| formula | space group | method | result |
|---|---|---|---|
| orthorhombic Y2CuB2(010) surface | #65 | ML-DFT (r2SCAN) | work function 3.80 eV |
| hexagonal Y3FeBi | #194 | ML-r2SCAN+rVV10 | plasma frequency 2.16 eV |